Surrogate-model predictions

According to surrogate HSE06, the Bi_Si-Li_i complex in silicon (remark: shallow levels aren't counted) has a ε(+2/+1) − E_V of 0.78 eV.
At the surrogate HSE06 level, Sr on Si's site next to interstitial C in α-quartz SiO2 (remark: shallow levels aren't counted) shows a ε(+1/0) referenced to the valence band edge of 2.76 eV.
According to estimated HSE06, a complex of the Ca-on-Zr substitution and Te substituting for O at nearest-neighbour separation in monoclinic ZrO2 (remark: shallow levels aren't counted) has a transition level above valence band (0/-2) of 2.47 eV.
According to surrogate HSE06, the Na-on-In substitution next to a single Hf atom replacing In in bixbyite In2O3 (remark: shallow levels aren't counted) has a location of ε(+1/0) above the valence band edge of 0.42 eV.
According to ML-HSE06, P on Hf's site next to a vacancy of O in monoclinic HfO2 (space group P21/c) (remark: shallow levels aren't counted) has a -2/-3 charge-state transition energy above the VBM of 5.04 eV.
At the ML-estimated HSE06 level, the Li_Ti-V_O complex in anatase TiO2 (remark: shallow levels aren't counted) shows a transition level above valence band (+1/-1) of 1.35 eV.
According to surrogate HSE06, the nearest-neighbour pair of B occupying one C site and the C monovacancy in diamond (remark: shallow levels aren't counted) has a -1/-2 ionization level above the VBM of 3.28 eV.
According to surrogate HSE06, one Si atom in place of a host N atom directly beside substitutional O on the N site in wurtzite AlN (remark: shallow levels aren't counted) has a transition level above valence band (0/-2) of 5.38 eV.
At the estimated HSE06 level, a complex of a single H interstitial and the Li interstitial at nearest-neighbour separation in zinc-blende GaAs (space group F-43m) (remark: shallow levels aren't counted) shows a ε(+2/0) referenced to the valence band edge of 0.39 eV.
At the surrogate HSE06 level, the first-neighbour pair formed by a single Fe interstitial and S on the C sublattice in 4H-SiC (remark: shallow levels aren't counted) shows a ε(+1/0) above the valence band maximum of 2.56 eV.
According to surrogate HSE06, Si on O's site next to interstitial F in rutile SnO2 (space group P42/mnm) (remark: shallow levels aren't counted) has a +3/+1 level, VBM-referenced of 1.79 eV.
At the surrogate HSE06 level, the Ca_La substitutional defect immediately neighbouring the S_O substitutional defect in rhombohedral LaAlO3 (remark: shallow levels aren't counted) shows a thermodynamic +3/+1 level above the valence band of 1.33 eV.
According to surrogate HSE06, Li on Hf's site next to W on Hf's site in Hf0.5Zr0.5O2 in hafnia's polar orthorhombic form, with Hf and Zr in alternate (001) planes (remark: shallow levels aren't counted) has a +3/+2 level relative to the VBM of 0.3 eV.
According to ML-HSE06, a complex of a germanium atom occupying a gallium site and an extra, interstitial fluorine atom in β-Ga2O3 (space group C2/m) (remark: shallow levels aren't counted) has a ε(+1/0) − E_V of 0.82 eV.
According to ML-predicted HSE06, a Mn atom at an interstitial site beside substitutional Hf on the Ga sublattice in wurtzite GaN (remark: shallow levels aren't counted) has a transition level above valence band (+4/+3) of 0.07 eV.
At the ML-predicted HSE06 level, Be on Zn's site next to Zn on O's site in InGaZnO4 (space group P2/m) (an ordered alloy) (remark: shallow levels aren't counted) shows a position of the -1/-2 level above the VBM of 2.88 eV.
According to ML-HSE06, the P_In substitutional defect immediately neighbouring the Nb_In substitutional defect in zinc-blende InP (space group F-43m) (remark: shallow levels aren't counted) has a E(+3/+2) − E_VBM of 0.24 eV.
At the surrogate HSE06 level, the N interstitial in the first coordination shell of one Bi atom in place of a host Ge atom in germanium (remark: shallow levels aren't counted) shows a +1/0 thermodynamic level (from VBM) of 0.15 eV.
According to surrogate HSE06, a complex of Hf at a La site and Zn substituting for La in hexagonal La2O3 (remark: shallow levels aren't counted) has a +2/+1 level, VBM-referenced of 0.71 eV.
At the ML-predicted HSE06 level, Ga on O's site next to Zr on Al's site in α-Al2O3 (remark: shallow levels aren't counted) shows a ε(-2/-3) − E_V of 7.83 eV.
According to surrogate HSE06, a complex of niobium substituting for molybdenum and substitutional zinc on the molybdenum sublattice in 2H-MoS2 (space group P63/mmc) (remark: shallow levels aren't counted) has a (0/-1) level measured from the valence band maximum of 0.13 eV.
According to ML-estimated HSE06, In on Zn's site next to P on Zn's site in wurtzite ZnO (remark: shallow levels aren't counted) has a +4/+2 level relative to the VBM of 1.27 eV.
According to ML-HSE06, the Se_As-H_i complex in zinc-blende AlAs (space group F-43m) (remark: shallow levels aren't counted) has a +2/0 level relative to the VBM of 0.45 eV.
At the surrogate HSE06 level, the Cu_Y-Co_i complex in C-type Y2O3 (remark: shallow levels aren't counted) shows a thermodynamic charge transition level (-1/-2) from the valence band of 4.8 eV.